None of the values below was calculated or measured; each is a machine-learned estimate of what the named method would yield. Some random noise has been added.

The short answer is that the ML-HSE06 E_b (> 0 is attractive) for neutral defects for the Bi-Co pair (Bi_Sb–Coᵢ) in GaSb-I is 0.2 eV.
The binding energy (positive if they attract) (between neutral defects) obtained with ML-HSE06 for the Nb_i–N_O complex in InGaZnO4 (P2/m, an ordered alloy) is about 3.3 eV.
With the ML-HSE06 functional, the interstitial binding energy (relative to the existing neutral cluster and a distant neutral interstitial, positive if bound) for the defect in diamond cubic Si (Fd-3m) made by adding one vanadium atom in an interstitial position to a vacancy whose nearest neighbours include three Al works out to 1.8 eV.
For the interfacial work of separation for the Au(111)/KCl(001) boundary decorated with 7.7e14 atoms/cm² of oxygen (remark: not checked against measurements), the ML-r2SCAN value is 0.1 J/m2.
At the ML-r2SCAN level, the interface segregation energy (referenced to the dopant inside the semiconductor, negative if the best interface site attracts it) for arsenic on the Si sublattice placed at the HfGe-on-Si(110) interface (remark: an idealized interface) is about -0.8 eV.
For a cluster of one B substituted next to a vacancy in germanium (Ge) with an extra boron atom between lattice sites attached, ML-HSE06 gives the interstitial detachment energy (cost of moving the added interstitial far from the cluster, all species neutral) as about 5.70 eV.
Modelling the C-Pt pair (Cᵢ–Ptᵢ) in bixbyite indium sesquioxide (Ia3̄) with ML-HSE06, one finds that the binding energy (positive if they attract) (between neutral defects) is 3.33 eV.
We report the ML-HSE06 binding energy of the complex (positive = bound) for neutral defects for the B_Si-Hf_i complex in zinc blende Si0.5Ge0.5 (F-43m, no. 216, ordered alloy structure) as about 1.7 eV.
With ML-r2SCAN, the interface segregation energy (referenced to the dopant inside the semiconductor, negative if the best interface site attracts it) for interstitial palladium at the plane of contact between Nb3Pt (relaxed from COD 1538015) and Si(001) (remark: an idealized interface) is -1.4 eV.
With exchange and correlation described by ML-HSE06, the pairing energy for neutral defects (positive = bound) for Hf in an interstitial position paired with substitutional Cr in diamond cubic Si is 2.5 eV.
Within ML-r2SCAN, the minimum segregation energy (interface minus semiconductor interior, at the most favourable site) for the Rh2Sn/Si(111) heterointerface hosting a single germanium atom replacing Si (remark: an idealized interface) comes to about 0.2 eV.
With exchange and correlation described by ML-r2SCAN, the relaxed separation work (lower of the values for leaving the impurity on the film or on the substrate) for TiN(001)/NiGe(210) with hydrogen at 0.46 monolayer coverage between film and substrate (remark: not checked against measurements) is 0.3 J/m2.
The short answer is that the ML-HSE06 binding energy E_b (neutral defects, energy released on pairing) for the Sb-La pair (SbGe–LaSi) in zinc-blende SiGe (F4̄3m, no. 216, ordered alloy structure) is 1.9 eV.
The predicted binding energy (positive if they attract) (between neutral defects) for an Al interstitial defect next to a W interstitial defect in zinc-blende Si0.5Ge0.5 (an ordered alloy), using ML-HSE06, is 0.8 eV.
The segregation energy obtained with ML-r2SCAN for carbon occupying one Ge site at the boundary between Ge(001) and a film of PtGe2 (CaCl2 type) (remark: an idealized interface) is -0.4 eV.
When a Sn_{B}-W_{B} pair in hexagonal BN is treated with ML-HSE06, the pairing energy (isolated defects minus complex) for neutral defects is about 1.61 eV.
